According to an ML model of the study of a defect (r2SCAN+rVV10, against HSE06's band edges), interstitial H in CuHg2Be2GaTe6 [P21] (remark: further charges may be stable) has a defect formation energy for a midgap Fermi level, minimized over the allowed atomic chemical potentials of 1.68 eV.